Rough figures, taken from calculations and perturbed at random.

For hafnium(0001)/monolayer arsenene (remark: the sheet didn't stay whole; this method failed a lab check: a barrier's change between two contacts, against spectra), the approximate r²SCAN+rVV10 with HSE06 band edges φ<sub>Bn</sub> is 1.39 eV.
We report the approximate r2SCAN meta-GGA barrier to long-range migration in three dimensions for Ag migration by the interstitial mechanism in In2O3 (Ia-3, bixbyite, charge +1) as about 0.89 eV.
Evaluating the segregation energy relative to the bulk for Si<sub>0.5</sub>Ge<sub>0.5</sub> contacted by amorphous Ti<sub>0.50</sub>(Si,Ge)0.50 (wide sample 6) with the Si atom at site 3 of plane 2 (first neighbours: 2 Ge, 2 Si) replaced by Ga with approximate HSE06+SOC gives about -0.48 eV.
Property: ΔE<sub>c</sub> (GaP relative to AlP); system: AlP/GaP on Al0.25Ga0.75P(001); approximate HSE06+SOC value: about 0.71 eV.
Here the lowest total energy found for defects 4.61 Å apart minus that of the nearest pair in the -1 charge state for molybdenum-site tungsten adjacent to sulfur-site nitrogen in 2H-MoS<sub>2</sub> (P6<sub>3</sub>/mmc, #194) is given by approximate r2SCAN meta-GGA as about 0.0 eV.
Applied to oxygen-site nitrogen adjacent to oxygen-site nitrogen in cubic O<sub>3</sub>Y<sub>2</sub> (Ia-3, #206), approximate HSE06 hybrid DFT gives the metastable trap depth E<sub>c</sub> − E<sub>t</sub> (+/0) as 2.19 eV.
The approximate r²SCAN+rVV10 with HSE06 band edges result for the ΔE<sub>c</sub> (Bi<sub>2</sub>GeTe<sub>4</sub> relative to Li<sub>2</sub>O) of rhombohedral Bi<sub>2</sub>GeTe<sub>4</sub>(0001) on an α-Li<sub>2</sub>O(111) substrate is -5.7 eV.
